A fitted model's guesses for real and hypothetical materials (not calculations).

At the ML-r2SCAN with HSE06's shift level, amorphous Hf50Mo23Lu14Si13 oxynitride with 29% N (remark: a learned potential made the glass; this method failed a lab check) shows a predicted Tauc optical gap of 3.36 eV.
According to ML-r2SCAN+rVV10, a (010)-oriented monoclinic Ba$_{6}$RhP$_{2}$ surface in C2/m has a surface energy of 0.36 J m-2.
According to ML-r2SCAN+rVV10, CaHI in bilayer form (remark: this method failed a lab check) has an energy per unit area required to separate the layers of 0.229 J m-2.
At the ML-r2SCAN+rVV10 level, C6H8InNaO5 in Ima2 shows an electron band mass of 3.0 mₑ.
According to ML-r²SCAN, orthorhombic Mg$_{5}$VIr$_{4}$Au$_{2}$ in Cmmm has a bulk elastic modulus of 142 GPa.
At the ML-HSE06 level, a-Si$_{0.58}$Mg$_{0.42}$O$_{1.58}$ (remark: a learned potential made the glass) shows a predicted electronic gap counting tail states of 5.45 eV.
At the ML-r²SCAN level, IrAsTe in P21/c (remark: without LO-TO splitting) shows a top zone-centre optical mode of 267 cm⁻¹.
At the ML-r²SCAN level, TbK2Cl5 in Pnma, no. 62 shows a static dielectric constant κ of 6.8.
At the ML-r2SCAN+rVV10 level, monoclinic Sc$_{3}$SiTe$_{2}$ in C2/m shows a plasma frequency ω$_{p}$ of 3.20 eV.
At the ML-r2SCAN+rVV10 level, amorphous Ga44Zn36Zr11Al9 oxide (remark: a learned potential made the glass) shows a mass density ρ$_{m}$ of 5.12 g/cm3.
At the ML-r2SCAN with HSE06 band edges level, Pd$_{5}$B$_{2}$ in contact with GaN(0001) (remark: this method failed a lab check) shows an n-type Schottky barrier of 1.25 eV.
At the ML-r²SCAN level, a-B$_{55}$P$_{41}$W$_{4}$ (remark: a learned potential made the glass) shows a mass density ρ$_{m}$ of 4.64 g/cm3.
At the ML-GGA-PBEsol level, AlAu2Ce in Fm-3m, no. 225 shows a predicted energy gap of 0.00 eV.
According to ML-r²SCAN, the (0001) surface of V4Bi3PdO15 in P-3m1 (from the bulk band edges) has an IP of 5.33 eV.
According to ML-r²SCAN, a (001)-oriented tetragonal Fe$_{12}$GeBr$_{8}$Te$_{3}$ surface in P4mm has a surface energy of 0.05 J m-2.
At the ML-r2SCAN+rVV10 level, tetragonal Cu$_{2}$Cd$_{2}$SnSe$_{5}$ in P4/mmm shows a predicted energy gap of 0.00 eV.
According to ML-r2SCAN+rVV10, ZrS$_{2}$(0001)/TeO$_{3}$(01$\bar{1}$2) (remark: this method failed a lab check) has a work per unit area to separate the interface into two free surfaces of 0.75 J m-2.
At the ML-HSE06 level, trigonal Ag$_{3}$Ca$_{2}$SbO$_{6}$ in P3$_{1}$12 shows an electronic part of the relative permittivity (ε$_{el}$) of 4.07.
According to ML-r²SCAN, orthorhombic LiCoN in Pnma has a predicted energy gap of 0.00 eV.
According to ML-r2SCAN+rVV10, amorphous Hf33As35Se32 (remark: a learned potential made the glass) has a mass density ρ$_{m}$ of 8.25 g/cm3.
According to ML-HSE06 + SOC, the Sn/SiGe (25% Ge) interface (substrate: Si(110)) (remark: this method failed a lab check) has a ΔE$_{v}$ (first layer relative to the second layer) of 0.97 eV.
At the ML-r²SCAN level, tetragonal Cu$_{4}$WO$_{5}$ in P4$_{2}$nm shows an ion-clamped dielectric constant (r²SCAN) of 7.02.
At the ML-r²SCAN level, rhombohedral Ag$_{4}$SiC$_{2}$ in R$\bar{3}$m shows a predicted energy gap of 0.00 eV.
According to ML-r²SCAN, trigonal Al$_{2}$Fe$_{4}$O$_{9}$ in P321 (temperature: 300) has a r2SCAN-BTE orientationally averaged lattice thermal conductivity at 300 K in the isotopically pure limit of 8.8 W m-1 K-1.